Neural-network predictions for possibly hypothetical materials (not first-principles results).

With ML-HSE06 + spin-orbit coupling, we obtain for the Al0.25Ga0.75As0.9375Sb0.0625/Ge heterojunction, (001) orientation, at the in-plane lattice constant of GaAs a predicted Eg(Ge) of 0.7 eV.
With ML-HSE06 + spin-orbit coupling, we obtain for the Ge0.875Sn0.125/Si0.28125Ge0.71875 heterojunction, (110) orientation, at the in-plane lattice constant of Si a predicted Eg(Si0.28125Ge0.71875) of 0.52 eV.
Calculations on Si0.71875Ge0.28125/AlAs0.25P0.75 on Si0.375Ge0.625(001) with ML-HSE06 + spin-orbit coupling yield a predicted Eg(AlAs0.25P0.75) of 1.8 eV.
Calculations on In0.75Ga0.25As0.3125P0.6875/In0.1875Ga0.8125As on GaAs(110) with ML-HSE06 + spin-orbit coupling yield a predicted Eg(In0.1875Ga0.8125As) of 1.0 eV.
With ML-HSE06 + spin-orbit coupling, we obtain for the Al0.375Ga0.625As0.3125P0.375Sb0.3125/Ge heterojunction, (001) orientation, at the in-plane lattice constant of Si a predicted Eg(Ge) of 0.50 eV.
Calculations on the Ge/In0.3125Ga0.6875As0.125P0.8125Sb0.0625 heterojunction, (001) orientation, at the in-plane lattice constant of Si0.25Ge0.75 with ML-HSE06 + spin-orbit coupling yield a predicted Eg(In0.3125Ga0.6875As0.125P0.8125Sb0.0625) of 1.6 eV.
With ML-HSE06 + spin-orbit coupling, we obtain for the In0.3125Al0.6875As0.3125P0.6875/Al0.625Ga0.375As0.8125P0.1875 heterojunction, (001) orientation, at the in-plane lattice constant of GaAs a predicted Eg(Al0.625Ga0.375As0.8125P0.1875) of 1.9 eV.
Calculations on the AlSb/Cd0.5625Mg0.4375S0.0625Se0.9375 heterojunction, (001) orientation, at the in-plane lattice constant of Al0.625Ga0.375As0.4375Sb0.5625 with ML-HSE06 + spin-orbit coupling yield a predicted Eg(Cd0.5625Mg0.4375S0.0625Se0.9375) of 2.2 eV.
Calculations on In0.125Al0.1875Ga0.6875As0.5625P0.4375/Al0.4375Ga0.5625As on GaAs(001) with ML-HSE06 + spin-orbit coupling yield a predicted Eg(Al0.4375Ga0.5625As) of 1.9 eV.
With ML-HSE06 + spin-orbit coupling, we obtain for the In0.375Al0.0625Ga0.5625As0.1875P0.0625Sb0.75/CdSe0.8125Te0.1875 heterojunction, (001) orientation, at the in-plane lattice constant of AlAs0.375Sb0.625 a predicted Eg(CdSe0.8125Te0.1875) of 1.1 eV.
With ML-HSE06 + spin-orbit coupling, we obtain for the GaAs0.5Sb0.5/Al0.375Ga0.625As0.875Sb0.125 heterojunction, (001) orientation, at the in-plane lattice constant of GaAs a predicted Eg(Al0.375Ga0.625As0.875Sb0.125) of 1.6 eV.
Calculations on the ZnS0.25Se0.75/In0.25Al0.625Ga0.125P heterojunction, (001) orientation, at the in-plane lattice constant of GaAs with ML-HSE06 + spin-orbit coupling yield a predicted Eg(In0.25Al0.625Ga0.125P) of 2.1 eV.